A fitted model's guesses for materials that may not exist.

Formula & Space group & Method & Estimated band-gap energy [eV] \\
\hline
SnCuCo$_2$Ge & Pmma & ML-DFT (PBEsol) & 0.00 \\
SnCd$_2$SrSe$_4$ & P2$_1$ & ML-r2SCAN meta-GGA & 1.53 \\
Hf$_4$In$_2$NaC$_2$N$_5$ & R$\bar{3}$m & ML-r2SCAN meta-GGA & 0.19 \\
Y$_2$Th & R$\bar{3}$m & ML-r2SCAN meta-GGA & 0.00 \\
Rb2MnCr2Se5 & P1 & ML-r2SCAN meta-GGA & 0.70 \\
In$_3$O$_4$ & C2/m & ML-r2SCAN meta-GGA & 0.95 \\
Ba2La2Cu2Ru2O11 & P4/mmm & ML-r2SCAN+U & 0.00 \\
Cd$_3$Se$_2$ & R$\bar{3}$m & ML-r2SCAN+rVV10 & 0.00 \\